A fitted model's guesses for possibly hypothetical materials (not first-principles results):

[ML-r2SCAN] Si in the Ni matrix (T = 400 K): ΔG_seg at grain boundaries = -0.43 eV
[ML-r2SCAN] O in the Ru matrix (T = 750 K): ΔG_seg at grain boundaries = -1.43 eV
[ML-r2SCAN] I in the Mo matrix (T = 400 K): ΔG_seg at grain boundaries = -1.78 eV
[ML-r2SCAN] palladium in hexagonal close-packed cobalt at 650 K: ΔG_seg at grain boundaries = -0.26 eV
[ML-r2SCAN] Re in the Cu matrix (T = 500 K): ΔG_seg at grain boundaries = -0.26 eV
[ML-r2SCAN] Pd in hcp Co at 600 K: ΔG_seg at grain boundaries = -0.26 eV
[ML-r2SCAN] Mn in the Au matrix (T = 800 K): ΔG_seg at grain boundaries = -0.05 eV
[ML-r2SCAN] Ta in the Pd matrix (T = 700 K): ΔG_seg at grain boundaries = -0.04 eV